Surrogate-model predictions

1. film of YSe (100) [Fm3̄m] on LaGa₂ (101̄2) [P6/mmm]: surrogate r2SCAN+rVV10 work of separation per unit area 1.11 J/m^2
2. I41/amd Zr9S2(001) on P4/nmm ZrSiS(001): surrogate r2SCAN+rVV10 work of separation per unit area 2.29 J/m^2
3. Pm-3m Ca3SnO(110) on F-43m InSb(110): surrogate r2SCAN+rVV10 work of separation per unit area 1.3 J/m^2
4. film of IrO₂ (100) [P4₂/mnm] on LiO (101̄0) [P6₃/mmc]: surrogate r2SCAN+rVV10 (remark: this method failed a lab check: work of separation) work of separation per unit area 0.97 J/m^2
5. film of K (110) [Im3̄m] on TaAs (103) [I4₁md]: surrogate r2SCAN+rVV10 work of separation per unit area 1.02 J/m^2
6. film of MoO₂ (101) [P4₂/mnm] on YFeO₃ (001) [Pnma]: surrogate r2SCAN+rVV10 (remark: this method failed a lab check: work of separation) work of separation per unit area 1.91 J/m^2
7. film of WN (101̄0) [P6̄m2] on Sr₂Ru₃O₁₀ (101̄) [C2/m]: surrogate r2SCAN+rVV10 work of separation per unit area 1.94 J/m^2
8. film of Yb (110) [Fm3̄m] on PtTe (0001) [R3̄m]: surrogate r2SCAN+rVV10 work of separation per unit area 2.02 J/m^2
9. film of Ag (111) [Fm3̄m] on Nb₃Pt (110) [Pm3̄n]: surrogate r2SCAN+rVV10 work of separation per unit area 2.89 J/m^2
10. P4/nmm NdOBr(001) on I4/mmm Ba2SnO4(001): surrogate r2SCAN+rVV10 work of separation per unit area 0.32 J/m^2
11. film of Rh₂P (100) [Fm3̄m] on ZrO₂ (110) [Fm3̄m]: surrogate r2SCAN+rVV10 (remark: this method failed a lab check: work of separation) work of separation per unit area 1.88 J/m^2
12. film of Re (0001) on Al₂SiO₅ (101): surrogate r2SCAN+rVV10 (remark: this method failed a lab check: a work of adhesion's change between two substrates) interface separation energy 1.05 J/m^2
13. P4132 Ta3Al2C(100) on Pm-3m ZrRu(100): surrogate r2SCAN+rVV10 work of separation per unit area 5.6 J/m^2
14. film of As (0001) [R3̄m] on Ca₄P₂O (001) [I4/mmm]: surrogate r2SCAN+rVV10 (remark: this method failed a lab check: work of separation) work of separation per unit area 0.53 J/m^2
15. film of ZrN (100) [Fm3̄m] on P (010) [Cmce]: surrogate r2SCAN+rVV10 (remark: this method failed a lab check: work of separation) work of separation per unit area 1.07 J/m^2
16. P4/mbm Mo3B2(100) on P43212 Y2Ge2O7(001): surrogate r2SCAN+rVV10 (remark: this method failed a lab check: work of separation) work of separation per unit area 1.62 J/m^2